Na2PbF6 [P-31m]
functional: ML-HSE06 hybrid DFT
predicted least direct gap with spin-orbit coupling: 5.71 eV

Al9BaPd2 [P6/mmm]
functional: ML-r2SCAN meta-GGA
states at Fermi level with spin-orbit coupling: 0.313 per eV per atom

C2SiTi4 [I2_13]
functional: ML-r2SCAN meta-GGA
lowest plasmon: 19.2 eV

Ag2DyIn [Fm-3m]
functional: ML-r2SCAN meta-GGA
isochoric specific heat at 298 K: 0.198 J/(g K)